Sb3N5 (C2/c) by ML-r2SCAN shifted to the HSE06 gap => refractive index at long wavelengths 2.7
ErSbCl6 (C2) by ML-r2SCAN+U+rVV10 shifted to the HSE06 gap => refractive index at long wavelengths 1.9